Estimates, from a fitted model

Columns: ML-estimated Debye temperature θ_D [K]; ML-estimated linear expansion coefficient [10⁻⁶/K]; ML-estimated polycrystalline shear modulus [GPa]; ML-estimated maximum zone-centre phonon frequency [cm-1]; ML-estimated atomic volume Ω [Å³ per atom]
Fe$_{0.89}$Ga$_{0.11}$: 402 12 69 310 12.2
Ba$_{2}$CdAg$_{2}$SnAs$_{4}$: 214 15 27.9 200 26
HfAlNi$_{1.95}$Pt$_{0.05}$: 281 13 47.0 280 14.0
Ti$_{4}$CaSb$_{2}$: 284 13 44.3 320 20
KSr$_{2}$Cd$_{8}$P$_{7}$: 264 16 29.4 270 24
HfFeP$_{2}$: 454 10 98 420 14.6
CaPtSb: 243 14 36.2 200 22
C$_{8}$H$_{4}$S$_{3}$N$_{7}$: 241 29 5.8 3400 12.3
Pd$_{2}$Co$_{17}$: 422 13 79 280 11.6
KNiP$_{3}$: 339 17 27.9 460 19.9
PbS$_{2}$: 206 16 24.9 470 24
V$_{0.65}$Nb$_{0.35}$: 319 7.3 40.7 340 15.4
DyPt3Si: 253 10 70 360 17.0
Bi$_{2}$S$_{0.66}$Se$_{2.34}$: 180 15 20.5 210 28
Na$_{6}$AlSb$_{3}$: 222 29 11.3 320 29
TaBPt: 373 7.0 137 580 12.4